Estimated by a model fitted to DFT

[ML-predicted r²SCAN+rVV10] Pnma Pt2Ge3(100) on I4/mmm TiAl3(112): W_sep = 2.91 J/m2
[ML-predicted r²SCAN+rVV10] Pm-3m YAg(110) on Pm-3m MgPd(110): W_sep = 2.27 J/m2
[ML-predicted r²SCAN+rVV10] Immm CsO(010) on P213 OsSi(110): W_sep = 1.18 J/m2
[ML-predicted r²SCAN+rVV10] Pd3Sn(111) grown on Co2MnGa(110): W_sep = 3.45 J/m2
[ML-predicted r²SCAN+rVV10] P63/mcm Hf5Si3(0001) on Fm-3m Ir(100): W_sep = 5.47 J/m2
[ML-predicted r²SCAN+rVV10] Fm-3m Yb(111) on I4/mmm TiGa3(001): W_sep = 2.21 J/m2
[ML-predicted r²SCAN+rVV10] P-6m2 LiPd(10-10) on I4/mmm Pt2Si(100): W_sep = 3.14 J/m2
[ML-predicted r²SCAN+rVV10] Bi2Te2Se(0001) grown on trigonal La2O3(0001): W_sep = 0.32 J/m2
[ML-predicted r²SCAN+rVV10] V(110) grown on Ga4GeO8(001) (remark: this method failed a lab check: work of separation): W_sep = 3.99 J/m2
[ML-predicted r²SCAN+rVV10] MnIr(110) grown on Ti3AlC2(0001): W_sep = 4.93 J/m2
[ML-predicted r²SCAN+rVV10] CoSi(110) grown on RbTmO2(0001) (remark: this method failed a lab check: work of separation): W_sep = 0.51 J/m2
[ML-predicted r²SCAN+rVV10] Pm-3m Fe4N(100) on F-43m LiAlSi(100) (remark: this method failed a lab check: work of separation): W_sep = 3.27 J/m2